Rough figures, taken from calculations and perturbed at random

monoclinic zirconia, Al_Zr-Al_Zr
functional: approximate HSE06
remark: the host may rearrange around Al_Zr–Al_Zr(+1); a lower state of Al_Zr–Al_Zr(+1) may be missing
trap level Et − Ev (+1/0): 0.91 eV

ZnSe (zinc selenide) (space group No. 216), Clᵢ diffusion, zinc-blende, q=-1
functional: approximate r2SCAN
E_mig for 3D diffusion: 0.86 eV